Within ML-DFT-r2SCAN, the (11-20) surface plane of Ni8LaCa3 [R3m, No. 160] is found to have a meta-GGA (r2SCAN) adsorption energy for *O of -2.13 eV. Within ML-DFT-r2SCAN, the (221) surface plane of Ni5In10Zn3 [Cmmm, No. 65] is found to have a *H2O adsorption energy ΔE from r2SCAN of -0.45 eV. The (10-1) surface of Ti2GaNi6Ge2Mo [P1] was studied in an ML model of the study of adsorption in HSE06+D4 (starting from r2SCAN's structures), where its HSE06+D4 adsorption energy of oxygen equals -1.76 eV. The (111) surface plane of AlTiPt2 [P4/mmm, No. 123] was studied in ML-DFT-r2SCAN, where its meta-GGA (r2SCAN) adsorption energy for *F equals -1.87 eV. The (131) surface plane of Co3CrV2 [Cmmm, No. 65] was studied in ML-RPBE, where its *CO adsorption energy ΔE from RPBE equals -1.89 eV. Within ML-RPBE, the (211) surface plane of iron monogermanide [Pm-3m, No. 221] is found to have a RPBE adsorption energy of Cl of -0.71 eV. Within ML-RPBE, the (210) surface of Ru2Be2Zn [P4/mbm] is found to have a RPBE adsorption energy of N of -0.87 eV. The (11-20) surface of YSc3Fe8 [R3m] was studied in ML-DFT-r2SCAN, where its *COOH adsorption energy ΔE from r2SCAN equals -2.94 eV. The (110) surface plane of Zn5Si4 [P4_12_12, No. 92] was studied in ML-BEEF-vdW, on RPBE's structures, where its adsorption energy ΔE_N calculated with the BEEF-vdW functional equals -0.30 eV. The (010) surface plane of HfPdLu2O6 [P2_1/c, No. 14] was studied in ML-RPBE, where its RPBE adsorption energy of H equals -0.90 eV. Within ML-RPBE, the (112) surface of MgIn5Ga2 [I4/mmm] is found to have a *HCOO adsorption energy ΔE from RPBE of -1.31 eV. The (110) surface plane of In2Zr6C [P4/mmm, No. 123] was studied in ML-RPBE, where its RPBE adsorption energy of C equals 0.50 eV. The (101) surface of Co5In4 [I4/mmm] was studied in ML-RPBE, where its RPBE adsorption energy of O equals 0.21 eV. Within ML-DFT-r2SCAN, the (20-1) surface plane of V5KSe8 [C2/m, No. 12] is found to have a meta-GGA (r2SCAN) adsorption energy for *H of 0.65 eV. Within an ML model of the study of adsorption in HSE06+D4 (starting from r2SCAN's structures), the (001) surface of Cs7Y7Ag3Ir21 [I-4m2] is found to have a HSE06+D4 adsorption energy of oxygen of 0.86 eV. Within ML-RPBE, the (0001) surface plane of Hg2Lu [P6/mmm, No. 191] is found to have a *OOH adsorption energy ΔE from RPBE of 2.16 eV. The (0001) surface plane of Bi8Pd4Hg2Pt15Te2 [R-3m, No. 166] was studied in ML-BEEF-vdW, on RPBE's structures, where its adsorption energy ΔE_S calculated with the BEEF-vdW functional equals 0.38 eV. Within ML-DFT-r2SCAN, the (100) surface plane of CoSbGe [P2_1/m, No. 11] is found to have a meta-GGA (r2SCAN) adsorption energy for *H of 0.00 eV. The (10-10) surface plane of tungsten monocarbide [P-6m2, No. 187] was studied in ML-RPBE, where its RPBE adsorption energy of O equals -1.31 eV. Within ML-BEEF-vdW, on RPBE's structures, the (20-21) surface plane of Ag5Mg [P6/mmm, No. 191] is found to have an adsorption energy ΔE_H calculated with the BEEF-vdW functional of 0.11 eV. The (010) surface plane of ordered GeSe0.8S0.2 [Imm2, No. 44] was studied in an ML model of the study of adsorption in HSE06+D4 (starting from r2SCAN's structures), where its HSE06+D4 adsorption energy of hydrogen equals 0.86 eV. Within an ML model of the study of adsorption in HSE06+D4 (starting from r2SCAN's structures), the (0001) surface plane of ZnTi3N4 [P-6m2, No. 187] is found to have a CO adsorption energy (HSE06+D4) of -1.10 eV. Within an ML model of the study of adsorption in HSE06+D4 (starting from r2SCAN+rVV10's structures), the (001) surface plane of strontium monoaluminate [Pnma, No. 62] is found to have a CO adsorption energy (HSE06+D4) of -0.55 eV. The (001) surface of La9Mg3In8Sn24Pt8 [P4/mmm] was studied in ML-RPBE, where its RPBE adsorption energy of N equals 0.62 eV. Within ML-DFT-r2SCAN, the (201) surface plane of GaV6Sb [Pm-3, No. 200] is found to have a meta-GGA (r2SCAN) adsorption energy for *H of -1.18 eV. Within an ML model of the study of adsorption in HSE06 (starting from r2SCAN's structures), the (10-14) surface plane of RhBO3 [R-3c, No. 167] is found to have a NH3 adsorption energy (HSE06) of -2.22 eV. The (601) surface of Bi3Pd4In4 [C2/m] was studied in ML-RPBE, where its *CO adsorption energy ΔE from RPBE equals -0.58 eV. Within ML-BEEF-vdW, on RPBE's structures, the (101) surface plane of Hf3La [Pnma, No. 62] is found to have an adsorption energy ΔE_O calculated with the BEEF-vdW functional of -3.34 eV. Within ML-RPBE, the (301) surface of La9Al3CoNi4 [Imma] is found to have a RPBE adsorption energy of H of -0.72 eV. The (110) surface of MnHf3N4 [I4/mmm] was studied in an ML model of the study of adsorption in HSE06 (starting from r2SCAN's structures), where its DFT-HSE06 adsorption energy of atomic hydrogen equals -0.50 eV. The (10-10) surface plane of Co4YB [P6/mmm, No. 191] was studied in ML-BEEF-vdW, on RPBE's structures, where its adsorption energy ΔE_H calculated with the BEEF-vdW functional equals -0.77 eV. The (13-41) surface plane of Ti3N2 [R-3c, No. 167] was studied in ML-DFT-r2SCAN, where its *CO adsorption energy ΔE from r2SCAN equals -3.50 eV.